Machine-learning estimates, not calculations

{"compound": "monoclinic HfO2", "system": "nearest-neighbor pair of an extra, interstitial potassium atom and substitutional tungsten on the hafnium sublattice", "method": "ML-predicted HSE06", "remark": "shallow levels aren't counted", "ε(+2/+1) − E_V [eV]": 3.27}
{"compound": "α-Al2O3", "space_group": "R-3c", "system": "nearest-neighbor pair of interstitial Na and an extra, interstitial Co atom", "method": "ML-HSE06", "remark": "shallow levels aren't counted", "thermodynamic charge transition level (+3/+2) from the valence band [eV]": 2.89}
{"compound": "wurtzite ZnO", "system": "In on Zn's site next to interstitial Zn", "method": "surrogate HSE06", "remark": "shallow levels aren't counted", "transition level above valence band (+3/+1) [eV]": 2.22}